- NiAl(110)–1L BiOI interface: ML-r2SCAN+rVV10 unrelaxed work of separation W_sep 0.3 J/m²
- Zr(0001)–1L GaSe interface: ML-r2SCAN+rVV10 unrelaxed work of separation W_sep 4.6 J/m²
- NbC(100)–1L α-In2Se3 (octahedral In down) interface: ML-r2SCAN+rVV10 unrelaxed work of separation W_sep 0.9 J/m²
- V(110)–1L ZrNCl interface: ML-r2SCAN+rVV10 unrelaxed work of separation W_sep 1.0 J/m²
- Pd(111)–1L h-BN interface: ML-r2SCAN+rVV10 unrelaxed work of separation W_sep 0.5 J/m²
- Ti3C2Cl2–1L MoTe2 interface: ML-r2SCAN+rVV10 unrelaxed work of separation W_sep 0.3 J/m²
- monolayer WSe2 on Mo(110): ML-r2SCAN+rVV10 unrelaxed work of separation W_sep 1.3 J/m²
- Ni(111)–1L h-BN interface: ML-r2SCAN+rVV10 unrelaxed work of separation W_sep 0.8 J/m²
- TaC(100)–1L Sb2Te3 interface: ML-r2SCAN+rVV10 unrelaxed work of separation W_sep 0.7 J/m²
- Cu3Au(111)–1L WSi2N4 interface: ML-r2SCAN+rVV10 unrelaxed work of separation W_sep 0.4 J/m²
- Ca2N–1L GaSe interface: ML-r2SCAN+rVV10 unrelaxed work of separation W_sep 1.5 J/m²
- monolayer phosphorene on Nb2CS2: ML-r2SCAN+rVV10 unrelaxed work of separation W_sep 0.3 J/m²
- VS2–1L TiS3 interface: ML-r2SCAN+rVV10 unrelaxed work of separation W_sep 0.3 J/m²
- NiSi2(110)–1L PdSe2 interface: ML-r2SCAN+rVV10 unrelaxed work of separation W_sep 1.5 J/m²
- PtTe–1L BiOBr interface: ML-r2SCAN+rVV10 unrelaxed work of separation W_sep 0.2 J/m²
- monolayer arsenene on Mo(110): ML-r2SCAN+rVV10 unrelaxed work of separation W_sep 2.1 J/m²